Neural-network predictions for real and hypothetical materials.

Compound & Symmetry & System & Method & Result \\
\hline
LaPt3Cu2 & #191 & (10-10) slab & an ML model of the study of adsorption in HSE06+D4 (starting from r2SCAN's structures) & HSE06-D4 Ead of H -1.0 eV \\
Ni8PdGe2 & #12 & (51-1) slab & ML-RPBE & E_ads(N) from RPBE -0.1 eV \\
RaMn2Sb2 & #139 & (107) slab & an ML model of the study of adsorption in HSE06+D4 (starting from r2SCAN's structures) & HSE06-D4 Ead of O -0.1 eV \\
Cu2PtIrAg6 & #14 & (100) slab & ML-RPBE & E_ads(H) from RPBE -0.1 eV \\